ML estimates for real and hypothetical materials (not calculations)

- bilayer Ta$_{2}$Te$_{3}$: ML-r2SCAN+rVV10 (remark: this method failed a lab check) work of separation 0.352 J/m²
- rhombohedral Bi$_{2}$Se$_{3}$(0001)/orthorhombic Bi$_{2}$GeO$_{5}$(100): ML-r2SCAN+rVV10 (remark: this method failed a lab check) work of separation 0.33 J/m²
- BaHf$_{0.75}$Ti$_{0.25}$O$_{3}$/La$_{0.5}$Bi$_{0.5}$Al$_{0.25}$Lu$_{0.75}$O$_{3}$ heterojunction on a (001) Ba$_{0.5}$Pb$_{0.5}$TiO$_{3}$ substrate: an ML model of a dielectric-dependent hybrid + spin-orbit coupling (remark: this method failed a lab check) electron barrier from the first layer into the second 0.60 eV
- BaPtSb (P6$_{3}$/mmc, hexagonal), (11$\bar{2}$4) surface plane: ML-DFT (r2SCAN) work function 3.47 eV
- Tl(0001) on Al2SiO5(101) (andalusite structure): ML-r2SCAN+rVV10 (remark: this method failed a lab check) work of separation 0.39 J/m²
- amorphous Ga43Si23W22In12 oxide: ML-DFT (r2SCAN) (remark: a learned potential made the glass) static dielectric constant 8.4
- Ag$_{2}$MgSiSe$_{4}$ (I$\bar{4}$, tetragonal): ML-r2SCAN+rVV10 hole mass 1.29 m_e
- MAX-phase Zr$_{2}$InN(0001)/rhombohedral Ba$_{2}$NF(10$\bar{1}$4) Schottky contact: ML-r2SCAN+rVV10 with HSE06 band edges (remark: this method failed a lab check) electron barrier 0.16 eV
- a-Al$_{2}$O$_{3}$/crystalline TaZn interface, interfacial oxygen 7 nm⁻²: ML-DFT (r2SCAN) (remark: a learned potential made the glass; this method failed a lab check) effective work function 4.38 eV
- YZr4N4 (I4/m): ML-DFT (r2SCAN) estimated band gap 0.00 eV
- amorphous Ga9Si6Se75Te10: an ML model of a learned potential density 4.25 g/cm³
- a-Al$_{2}$O$_{3}$/Ni$_{3}$Sc interface: ML-DFT (r2SCAN) (remark: a learned potential made the glass; this method failed a lab check) effective work function 3.97 eV
- KTa$_{0.25}$Nb$_{0.75}$O$_{3}$/La$_{0.5}$Y$_{0.5}$ScO$_{3}$ heterojunction on a (001) BiAlO$_{3}$ substrate: an ML model of a dielectric-dependent hybrid + spin-orbit coupling (remark: this method failed a lab check) hole barrier from the first layer into the second -0.20 eV
- amorphous Mg51Al49 oxynitride with 50% N: ML-DFT (r2SCAN) (remark: a learned potential made the glass) static dielectric constant 10.0
- bcc V(110)/rhombohedral NaHF$_{2}$(11$\bar{2}$0), fit 2: ML-r2SCAN+rVV10 (remark: this method failed a lab check) work of separation 0.77 J/m²
- β-Al$_{1.25}$In$_{0.25}$Ga$_{0.5}$O$_{3}$/β-(Al$_{0.125}$Ga$_{0.875}$)$_{2}$O$_{3}$ heterojunction on a (010) β-Al$_{0.5}$Ga$_{1.5}$O$_{3}$ substrate: an ML model of a dielectric-dependent hybrid + spin-orbit coupling (remark: this method failed a lab check) hole barrier from the first layer into the second -0.16 eV